Surrogate-model predictions for possibly hypothetical materials

compound & symmetry & system & functional & remark & (+1/0) CTL above the VBM [eV] \\
\hline
Sr$_{2}$MgWO$_{6}$ & P2$_{1}$/c, No. 14 & V$_{O}$ defect & ML-DD-RSH-CAM & further charges may be stable & 4.98 \\
TbTaO4 & C2/c & W on Ta's site & ML-DFT-HSE06 & further charges may be stable; 4f levels left out & 3.80 \\